Estimated by a model fitted to DFT

HfO2 (space group Pca21), As on Hf's site next to F on O's site | ML-HSE06 hybrid DFT (remark: shallow levels aren't counted) | transition level above valence band (0/-2): 4.62 eV